Surrogate-model predictions

Q: What does ML-predicted r2SCAN+rVV10 give for a Pm-3m Sr3SnO(110)/P63/mmc Ti2AlN(0001) stack?
A: The work of separation is 1.4 J/m^2.

Q: What does ML-predicted r2SCAN+rVV10 give for a P6/mmm VB2(10-12)/Fm-3m Ir(100) stack?
A: The work of separation is 5.6 J/m^2.

Q: What does ML-predicted r2SCAN+rVV10 give for a P63/mmc La(0001)/I-42d CuAlSe2(110) stack (remark: this method failed a lab check: work of separation)?
A: The work of separation is 1.6 J/m^2.

Q: What does ML-predicted r2SCAN+rVV10 give for a Cmc21 Rb2Se3(110)/F-43m GaAs(111)B stack?
A: The work of separation is 0.6 J/m^2.

Q: What does ML-predicted r2SCAN+rVV10 give for Fm-3m ErAs(100) on P63mc MoN(10-10)?
A: The work of separation is 2.1 J/m^2.

Q: What does ML-predicted r2SCAN+rVV10 give for an Im-3m W(111)/Cmcm La3TaO7(110) stack (remark: this method failed a lab check: work of separation)?
A: The work of separation is 2.1 J/m^2.

Q: What does ML-predicted r2SCAN+rVV10 give for a P63/mmc AuSn(0001)/R-3m NaScO2(10-14) stack (remark: this method failed a lab check: work of separation)?
A: The work of separation is 0.6 J/m^2.

Task: estimate the ML-predicted r2SCAN+rVV10 result for Fm-3m HfO2(111) on Fm-3m LiI(111).
Answer: work of separation 0.6 J/m^2

Task: estimate the ML-predicted r2SCAN+rVV10 result for a P63/mcm Hf5Si3(10-10)/P-43m Cu3NbSe4(110) stack (remark: this method failed a lab check: work of separation).
Answer: work of separation 2.3 J/m^2

Q: What does ML-predicted r2SCAN+rVV10 give for TiAl(101) on Al2SiO5(001) (andalusite structure) (remark: this method failed a lab check: a work of adhesion's change between two substrates)?
A: The work of separation is 1.3 J/m^2.

Task: estimate the ML-predicted r2SCAN+rVV10 result for Cc Ga2Se3(010) on F-43m AlAs(110).
Answer: work of separation 1.3 J/m^2

Task: estimate the ML-predicted r2SCAN+rVV10 result for Fm-3m Pb(100) on Pnma ZrPtGe(100).
Answer: work of separation 2.2 J/m^2

Q: What does ML-predicted r2SCAN+rVV10 give for P6/mmm NdGa2(10-12) on Pm-3m MgAg(111)?
A: The work of separation is 2.1 J/m^2.

Task: estimate the ML-predicted r2SCAN+rVV10 result for P-3m1 SnS2(0001) on P41212 SiO2(101).
Answer: work of separation 0.9 J/m^2

Q: What does ML-predicted r2SCAN+rVV10 give for a C2/m Ni3Sn4(001)/Fm-3m PbS(100) stack (remark: this method failed a lab check: work of separation)?
A: The work of separation is 0.9 J/m^2.

Task: estimate the ML-predicted r2SCAN+rVV10 result for a Fm-3m Rb2PbCl6(110)/R-3m SrZrN2(10-14) stack.
Answer: work of separation 1.1 J/m^2